Values estimated by a neural network for real and hypothetical materials (not calculations).

We ran ML-r2SCAN on FeNiMoZn (space group P-31m, No. 162) and found that its ΔEf is 0.04 eV per atom.

We ran ML-r2SCAN+U on CaYMo2O6 (space group Pm, No. 6) and found that its modulus of rigidity (G) is 78 GPa.

We ran ML-r2SCAN, quasi-harmonic to first order on AuSb (space group P63/mmc, No. 194) and found that its mean linear thermal expansion coefficient at room temperature from r2SCAN is 16.6 ×10⁻⁶ K⁻¹.

We ran ML-r2SCAN on a (001) slab of ordered Ga0.5In0.5 (space group P4/mmm, No. 123) and found that its electron work function is 4.16 eV.

We ran ML-r2SCAN on Y3Sn3CuAuTl (space group P-6) and found that its predicted band gap is 0.00 eV.

When CsBa2Au2Bi (space group P-3m1) is calculated with ML-r2SCAN+rVV10, the ΔEf is -0.78 eV per atom.

When Cs12In2Ga4Se15 (space group R32, No. 155) is calculated with ML-r2SCAN+rVV10, the mh is 12.4 m_e.

We ran an ML model of a dielectric-dependent hybrid+SOC on Sr0.5Ca0.5Hf0.25Sn0.75O3/PbHf0.5Sn0.5O3 on SrTiO3(001) (remark: this method failed a lab check) and found that its CBM of the second layer relative to the first layer is -1.17 eV.

We ran ML-r2SCAN+rVV10 on Bi3InTe6 (space group Cm) (remark: without LO-TO splitting) and found that its ω_max(Γ) is 158 1/cm.

We ran ML-r2SCAN on the (10-11) surface of Ag3AuS2 (space group R32) (from the bulk band edges) and found that its ionization potential is 5.76 eV.

We ran ML-r2SCAN on a (102) slab of ordered Hf2.5Zr0.5Fe2 (space group P4/mmm, No. 123) and found that its electron work function is 4.08 eV.

When amorphous Y64Co21Ge15 oxide is calculated with ML-r2SCAN+rVV10 (remark: a learned potential made the glass), the dens. is 5.18 g/cm^3.

When WVN (space group P-3m1, No. 164) is calculated with ML-r2SCAN, the B0 is 316 GPa.

When KNO3 (space group R-3m, No. 166) is calculated with ML-HSE06, the predicted band gap is 4.89 eV.

We ran ML-r2SCAN+rVV10 with HSE06 band edges on the cubic RbI(100)/cubic CdTe(111)B interface and found that its VBM of the film relative to the substrate is -1.53 eV.

We ran ML-r2SCAN with HSE06's shift on amorphous Al47Se28Te25 (remark: a learned potential made the glass; this method failed a lab check) and found that its predicted optical band gap Eg from the Tauc plot is 1.87 eV.